# Estimates from a network trained on simulations for real and hypothetical materials (not calculations)

ML-r²SCAN+rVV10 run on cubic Li(100) on a tetragonal TiAl(001) substrate (remark: this method failed a lab check) finished: work per unit area to separate the interface into two free surfaces = 2.04 J m-2
ML-r²SCAN+rVV10 run on orthorhombic CsCuO(010) on an orthorhombic Cu2ZnSiS4(010) substrate (remark: this method failed a lab check) finished: work per unit area to separate the interface into two free surfaces = 0.26 J m-2
ML-r²SCAN+rVV10 run on I-42d CuGaSe2(101) on Pm-3m BaZrO3(110) (remark: this method failed a lab check) finished: work per unit area to separate the interface into two free surfaces = 0.90 J m-2
ML-r²SCAN+rVV10 run on I41/amd Sn(101) on I-42m Cu2CdGeSe4(103) (remark: this method failed a lab check) finished: work per unit area to separate the interface into two free surfaces = 0.79 J m-2
ML-r²SCAN+rVV10 run on cubic LiF(100) on a hexagonal Ru(10-10) substrate, fit 4 (remark: this method failed a lab check) finished: work per unit area to separate the interface into two free surfaces = 0.71 J m-2
ML-r²SCAN+rVV10 run on hexagonal La(0001) on an orthorhombic SrCaSn(001) substrate (remark: this method failed a lab check) finished: work per unit area to separate the interface into two free surfaces = 1.19 J m-2
ML-r²SCAN+rVV10 run on hexagonal BaAgSb(10-12) on a cubic SrTiO3(110) substrate (remark: this method failed a lab check) finished: work per unit area to separate the interface into two free surfaces = 0.90 J m-2
ML-r²SCAN+rVV10 run on cubic Cu3TaTe4(100) on a tetragonal InGaAs2(112) [zincblende (110)] substrate (remark: this method failed a lab check) finished: work per unit area to separate the interface into two free surfaces = 0.53 J m-2
ML-r²SCAN+rVV10 run on cubic SrO(100) on a cubic Ge(110) substrate (remark: this method failed a lab check) finished: work per unit area to separate the interface into two free surfaces = 0.59 J m-2
ML-r²SCAN+rVV10 run on Pm-3m SrTiO3(100) on P4/nmm BaHCl(101) (remark: this method failed a lab check) finished: work per unit area to separate the interface into two free surfaces = 0.99 J m-2
ML-r²SCAN+rVV10 run on Fd-3m TiW(111) [bcc (111)] on I-4 ZnIn2Te4(100) (remark: this method failed a lab check) finished: work per unit area to separate the interface into two free surfaces = 2.44 J m-2
ML-r²SCAN+rVV10 run on P21/c Ba2Bi2O5(100) on I4/m CsAgO(100), fit 2 (remark: this method failed a lab check) finished: work per unit area to separate the interface into two free surfaces = 0.46 J m-2
ML-r²SCAN+rVV10 run on cubic BaSe(100) on a tetragonal Cu2CdSnTe4(001) substrate (remark: this method failed a lab check) finished: work per unit area to separate the interface into two free surfaces = 0.59 J m-2
ML-r²SCAN+rVV10 run on cubic LiCl(100) on an orthorhombic CaTiO3(010) substrate (remark: this method failed a lab check) finished: work per unit area to separate the interface into two free surfaces = 1.03 J m-2
ML-r²SCAN+rVV10 run on cubic Co2FeGa(111) on an InSe(0001) (P63/mmc) substrate (remark: this method failed a lab check) finished: work per unit area to separate the interface into two free surfaces = 1.44 J m-2
ML-r²SCAN+rVV10 run on cubic LaPt2(100) on a triclinic HfZrO4(110) [baddeleyite (110)] substrate (remark: this method failed a lab check) finished: work per unit area to separate the interface into two free surfaces = 1.95 J m-2
ML-r²SCAN+rVV10 run on cubic YP(100) on a cubic CuBr(110) substrate (remark: this method failed a lab check) finished: work per unit area to separate the interface into two free surfaces = 0.79 J m-2
ML-r²SCAN+rVV10 run on Fm-3m Ir(100) on Pnma Ru2Si(001) (remark: this method failed a lab check) finished: work per unit area to separate the interface into two free surfaces = 5.49 J m-2
ML-r²SCAN+rVV10 run on cubic Ni(100) on an orthorhombic YSi(001) substrate (remark: this method failed a lab check) finished: work per unit area to separate the interface into two free surfaces = 3.54 J m-2
ML-r²SCAN+rVV10 run on monoclinic CuNbO3(110) on a tetragonal TiAl(110) substrate (remark: this method failed a lab check) finished: work per unit area to separate the interface into two free surfaces = 2.49 J m-2
ML-r²SCAN+rVV10 run on P63/mmc Co(0001) on I-42d AgInS2(101) (remark: this method failed a lab check) finished: work per unit area to separate the interface into two free surfaces = 1.81 J m-2
ML-r²SCAN+rVV10 run on Fm-3m Pb(111) on R-3m CdCN2(11-20) (remark: this method failed a lab check) finished: work per unit area to separate the interface into two free surfaces = 0.59 J m-2
ML-r²SCAN+rVV10 run on cubic NbIr3(110) on a monoclinic Ga4GeO8(20-1) substrate (remark: this method failed a lab check) finished: work per unit area to separate the interface into two free surfaces = 1.43 J m-2
ML-r²SCAN+rVV10 run on monoclinic La2SiO5(100) on a monoclinic ScTaO4(010) substrate (remark: this method failed a lab check) finished: work per unit area to separate the interface into two free surfaces = 1.27 J m-2
ML-r²SCAN+rVV10 run on hexagonal PbI2(0001) on a rhombohedral MgB9N(0001) substrate (remark: this method failed a lab check) finished: work per unit area to separate the interface into two free surfaces = 0.29 J m-2
ML-r²SCAN+rVV10 run on cubic Pt(111) on an orthorhombic Cu2ZnSiS4(110) substrate (remark: this method failed a lab check) finished: work per unit area to separate the interface into two free surfaces = 1.45 J m-2
ML-r²SCAN+rVV10 run on hexagonal Hf(0001) on a tetragonal Ag2ZnSnS4(001) substrate (remark: this method failed a lab check) finished: work per unit area to separate the interface into two free surfaces = 3.09 J m-2
ML-r²SCAN+rVV10 run on Im-3m V(100) on P42/mnm MgF2(110) (remark: this method failed a lab check) finished: work per unit area to separate the interface into two free surfaces = 0.82 J m-2
ML-r²SCAN+rVV10 run on rhombohedral Th3N4(0001) on a tetragonal YSi2(001) substrate (remark: this method failed a lab check) finished: work per unit area to separate the interface into two free surfaces = 1.48 J m-2
ML-r²SCAN+rVV10 run on cubic TiTc(110) on an orthorhombic Ca3VN3(001) substrate (remark: this method failed a lab check) finished: work per unit area to separate the interface into two free surfaces = 2.50 J m-2
ML-r²SCAN+rVV10 run on P63/mmc Ti3AlC2(0001) on I-42m Cu2ZnGeSe4(001) (remark: this method failed a lab check) finished: work per unit area to separate the interface into two free surfaces = 3.34 J m-2
ML-r²SCAN+rVV10 run on cubic ScRh3(111) on a cubic GaAs(111)B substrate (remark: this method failed a lab check) finished: work per unit area to separate the interface into two free surfaces = 2.97 J m-2